Machine-learning estimates, not calculations

Compound	Functional	Remark	Work of separation [J/m²]
hexagonal Ti(10-10) on a hexagonal Ru(10-11) substrate	ML-r2SCAN+rVV10	-	6.12
P63/mmc AlTi4N3(0001) on Pca21 ZrO2(210)	ML-r2SCAN+rVV10	this method failed a lab check: work of separation	2.43
tetragonal NbAs(001) on a tetragonal TaRu(111) substrate	ML-r2SCAN+rVV10	-	4.58
tetragonal MnIr(112) on a cubic Cu(110) substrate	ML-r2SCAN+rVV10	-	3.53
CuZn(110) on PtCoO2(11−20) (delafossite structure)	ML-r2SCAN+rVV10	this method has passed no lab check, and failed one on pairs that react	2.35
Fm-3m VN(100) on P63/mmc NiSb(0001)	ML-r2SCAN+rVV10	-	2.31
rhombohedral Ni$_3$Se$_2$(10-11) on an orthorhombic YSi(001) substrate	ML-r2SCAN+rVV10	-	1.76
tetragonal Fe$_2$B(001) on an orthorhombic Cd$_2$GeAs$_4$(001) substrate	ML-r2SCAN+rVV10	this method failed a lab check: work of separation	1.73
cubic ZrRu(100) on an orthorhombic TlF$_3$(101) substrate	ML-r2SCAN+rVV10	this method failed a lab check: work of separation	8.62
Pt(111) on Li2CO3(001) (zabuyelite structure)	ML-r2SCAN+rVV10	this method failed a lab check: a work of adhesion's change between two substrates	0.55
hexagonal TiB$_2$(0001) on a tetragonal Zr$_3$Si(100) substrate	ML-r2SCAN+rVV10	-	5.15
cubic Ge(100) on a rhombohedral NaScO$_2$(10-14) substrate	ML-r2SCAN+rVV10	-	0.64
orthorhombic NiGe(101) on a hexagonal YSi$_2$(10-11) substrate	ML-r2SCAN+rVV10	-	2.38
hexagonal Ru(0001) on a hexagonal Mn$_5$Ge$_3$(10-10) substrate	ML-r2SCAN+rVV10	-	3.87
Pbcn W2C(010) on R-3m TlBiTe2(0001)	ML-r2SCAN+rVV10	this method failed a lab check: work of separation	1.42
cubic HoS(100) on a hexagonal Zr$_5$Si$_3$(10-10) substrate	ML-r2SCAN+rVV10	-	2.12